Surrogate-model predictions

{"compound": "Hf0.5Zr0.5O2 in hafnia's polar orthorhombic form, with Hf and Zr in alternate (001) planes", "system": "Ga substituting for Hf next to a Mn_i interstitial", "method": "ML-HSE06", "binding energy for Ga_Hf(0) + Mn_i(+4) → Ga_Hf–Mn_i(+4) [eV]": 1.79}
{"compound": "HfO2", "space_group": "Pca21", "system": "complex of the Cu_Hf substitutional defect and Se occupying one O site at nearest-neighbour separation", "method": "ML-estimated HSE06", "energy gain upon Cu_Hf(-3) + Se_O(0) → Cu_Hf–Se_O(-3) [eV]": 1.27}
{"compound": "β-Ga2O3", "system": "tin on the gallium site paired with substitutional tantalum on the gallium sublattice", "method": "estimated HSE06", "binding energy at E_F = mid-gap [eV]": -0.68}
{"compound": "2H-WSe2", "system": "nearest-neighbour pair of Nb occupying one W site and Re occupying one W site", "method": "ML-predicted HSE06", "binding energy of the 0 complex [eV]": 0.36}
{"compound": "wurtzite GaN", "system": "As on Ga's site next to a vacancy of N", "method": "ML-estimated HSE06", "energy gain upon As_Ga(+2) + v_N(+1) → As_Ga–v_N(+3) [eV]": -0.56}
{"compound": "cassiterite (SnO2)", "system": "N_O substitution beside As on the O site", "method": "ML-HSE06", "binding energy for As_O(+4) + N_O(0) → As_O–N_O(+4) [eV]": 3.14}
{"compound": "silicon", "system": "Pt at a site normally held by Si immediately neighbouring interstitial Si", "method": "ML-estimated HSE06", "binding energy of the complex formed via Pt_Si(0) + Si_i(+2) → Pt_Si–Si_i(+2) [eV]": 1.85}
{"compound": "monoclinic ZrO2", "system": "Al on Zr's site next to interstitial Mn", "method": "ML-estimated HSE06", "binding energy associated with Al_Zr(-1) + Mn_i(+1) → Al_Zr–Mn_i(0) [eV]": 1.14}
{"compound": "rutile GeO2", "space_group": "P42/mnm", "system": "complex of interstitial Na and Sb on the Ge sublattice at nearest-neighbour separation", "method": "ML-estimated HSE06", "neutral complex dissociation energy [eV]": -0.16}
{"compound": "α-quartz SiO2", "system": "substitutional B on the Si site paired with Ga substituting for O at nearest-neighbour distance", "method": "ML-estimated HSE06", "binding energy for B_Si(0) + Ga_O(+2) → B_Si–Ga_O(+2) [eV]": 5.07}
{"compound": "B4 ZnO", "system": "As_O-Ta_Zn complex", "method": "ML-HSE06", "pair binding energy at total charge +2 [eV]": 2.06}
{"compound": "h-BN", "space_group": "P63/mmc", "system": "Cd in place of one B atom next to a Fe atom occupying a B site", "method": "ML-predicted HSE06", "binding energy (positive if they attract) (Cd_B(-1) + Fe_B(0) → Cd_B–Fe_B(-1)) [eV]": 0.42}
{"compound": "bixbyite In2O3", "system": "complex of the Li_i defect and F at an interstitial site at nearest-neighbour separation", "method": "estimated HSE06", "binding energy associated with F_i(0) + Li_i(+1) → F_i–Li_i(+1) [eV]": 0.26}
{"compound": "diamond (C)", "system": "substitutional Al on the C sublattice paired with an O_i interstitial", "method": "estimated HSE06", "stabilization energy of the pair in Al_C(+1) + O_i(0) → Al_C–O_i(+1) [eV]": 3.23}
{"compound": "zinc-blende GaAs", "system": "As_Ga-Fe_Ga pair", "method": "surrogate HSE06", "energy lowering upon pairing, As_Ga(+1) + Fe_Ga(-1) → As_Ga–Fe_Ga(0) [eV]": 0.39}
{"compound": "germanium", "system": "substitutional hafnium on the germanium sublattice paired with a Zn_Ge substitution", "method": "ML-HSE06", "binding energy of the -2 complex [eV]": 0.05}
{"compound": "α-Al2O3", "system": "W on the Al sublattice immediately neighbouring Sb at a site normally held by Al", "method": "ML-HSE06", "binding energy of the pair in charge state +5 [eV]": -2.44}
{"compound": "zinc-blende GaSb", "system": "Br on Sb's site next to Sn on Ga's site", "method": "ML-estimated HSE06", "binding energy at E_F = mid-gap [eV]": 0.24}
{"compound": "2H-AlN", "system": "vacant Al site adjacent to the Fe-on-Al substitution", "method": "ML-estimated HSE06", "equilibrium binding energy at mid-gap [eV]": 0.4}
{"compound": "molybdenite (MoS2)", "space_group": "P63/mmc", "system": "Re_Mo-Ti_Mo pair", "method": "surrogate HSE06", "pair binding energy at total charge 0 [eV]": 0.44}
{"compound": "hexagonal La2O3", "space_group": "P-3m1", "system": "C_La-Mg_La complex", "method": "estimated HSE06", "binding energy for C_La(-5) + Mg_La(-1) → C_La–Mg_La(-6) [eV]": -0.15}
{"compound": "rock-salt MgO", "system": "nearest-neighbour pair of substitutional Ge on the Mg site and F substituting for O", "method": "surrogate HSE06", "binding energy when E_F lies at the valence band's top [eV]": -0.97}
{"compound": "hafnon, HfSiO4", "system": "first-neighbour pair formed by a single Fe atom replacing Hf and Zr at a site normally held by Hf", "method": "surrogate HSE06", "binding energy for Fe_Hf(0) + Zr_Hf(0) → Fe_Hf–Zr_Hf(0) [eV]": 0.01}
{"compound": "4H-SiC", "system": "Al on Si's site next to Bi on Si's site", "method": "ML-HSE06", "charge-conserving binding energy for Al_Si(-1) + Bi_Si(+1) → Al_Si–Bi_Si(0) [eV]": 0.49}